Q: What is the ML-estimated band gap of Na₂Cd₃Ag₆S₂₀O₁₄?
A: 3.4 eV.